Estimates, from a fitted model

Each compound, then its ML-estimated lattice constant a [Å]
BaInCuP2 (I4/mmm, No. 139) 4.17
ordered Rb1.5Na0.5CrO4 (P-3m1, No. 164) 5.80
AgMnRhO4 (Fd-3m) 8.5
HoRhNiPd (Fm-3m, No. 225) 4.64
ordered K1.5Li1.5AlF6 (Ia-3d, No. 230) 9.7
Cr2.34Pt3.66Sb (P4/mmm, No. 123) 4.01
Ta2V3.02Si0.98 (P63/mmc, No. 194) 4.80
La0.61Sr1.39PtO4 (I4/mmm, No. 139) 5.29
Rb2PtF4 (P4/mmm) 5.47
CsK2ScF6 (Fm-3m, No. 225) 8.8
V2Ni (I4/mcm) 6.00
lead(II) tellurate (P42/m, No. 84) 6.7
CaCu6Ni12 (R-3m) 6.00
Mn2.95Ga0.78Si0.22 (P63/mmc) 5.55
Ta2BS2 (P-3m1, No. 164) 3.22
YbAgC (P-6m2, No. 187) 4.05
SrSn2Se5 (Fd-3m, No. 227) 9.9
SrPtF6 (R-3, No. 148) 5.87
GdTaCd (P-62m, No. 189) 6.5
SmAl1.05Ge0.9216Sn0.0384 (I41md) 4.34
Hf2ReB2 (P4/mbm) 6.6
NbVCoRuW (Im-3m, No. 229) 4.70
Cd3Tl (Pm-3m, No. 221) 4.12
Eu2SrMnNb2O9 (P-3m1) 5.12
Sn4Ni5 (P63/mmc, No. 194) 5.74
GaBiSCl4 (I-4) 10.4
Lu2GeCl2 (R-3m) 3.94
AgRh (P63/mmc, No. 194) 2.95
La0.29B0.71Sn3 (Pm-3m, No. 221) 6.3
CeGa5Ir (P4/mmm, No. 123) 4.37
V0.89Co0.11S2 (P63/mmc, No. 194) 3.56
Hf5Ga0.5247Bi0.0053Sn3 (P63/mcm, No. 193) 8.4